ML-r2SCAN meta-GGA predicts that Ti<sub>4</sub>GeC<sub>4</sub>N (space group P-6m2) has an intrinsic resistivity at 300 K of 32.9 μΩ·cm.

ML-r2SCAN meta-GGA gives Sc<sub>8</sub>C<sub>3</sub>N (space group R-3m) an intrinsic resistivity at 300 K of 27.4 μΩ·cm.

ML-r2SCAN meta-GGA gives Zr<sub>2</sub>TiSb (space group Immm) an intrinsic resistivity at 300 K of 59 μΩ·cm.

ML-PBEsol + SOC gives Lu<sub>2</sub>ZrN (space group Cmmm) an intrinsic resistivity at 300 K of 35.3 μΩ·cm.

ML-GGA-PBEsol gives Sc3NiAl2 (space group P4/mmm) an intrinsic resistivity at 300 K of 25.7 μΩ·cm.

ML-r2SCAN meta-GGA predicts that ScWIr<sub>6</sub> (space group P4/mmm) has an intrinsic resistivity at 300 K of 13.5 μΩ·cm.

ML-GGA-PBEsol gives Zr<sub>2</sub>Sn<sub>3</sub>H<sub>3</sub>Pd<sub>13</sub> (space group P6<sub>3</sub>/mmc) an intrinsic resistivity at 300 K of 35.4 μΩ·cm.

ML-PBEsol + SOC gives TaCa<sub>2</sub> (space group Cmcm) an intrinsic resistivity at 300 K of 49 μΩ·cm.

ML-PBEsol + SOC predicts that CsCl-type ScAu has an intrinsic resistivity at 300 K of 25.9 μΩ·cm.

ML-r2SCAN meta-GGA predicts that Zr6InSb2CN2 (space group P-3m1) has an intrinsic resistivity at 300 K of 42.5 μΩ·cm.

ML-r2SCAN meta-GGA gives YCu<sub>5</sub> (space group P6/mmm) an intrinsic resistivity at 300 K of 10.0 μΩ·cm.

ML-GGA-PBEsol predicts that La<sub>5</sub>Al<sub>3</sub>Si<sub>2</sub>Au<sub>8</sub> (space group I4/mcm) has an intrinsic resistivity at 300 K of 105 μΩ·cm.

ML-r2SCAN meta-GGA predicts that Ni<sub>2</sub>In<sub>3</sub> (space group P-3m1) has an intrinsic resistivity at 300 K of 7.3 μΩ·cm.

ML-r2SCAN meta-GGA gives CaCu<sub>4</sub>Te (space group F-43m) an intrinsic resistivity at 300 K of 34.8 μΩ·cm.

ML-GGA-PBEsol gives CoIr (space group Pm-3m) an intrinsic resistivity at 300 K of 10.4 μΩ·cm.

ML-r2SCAN meta-GGA predicts that YCo4P2 (space group P42/mnm) has an intrinsic resistivity at 300 K of 57 μΩ·cm.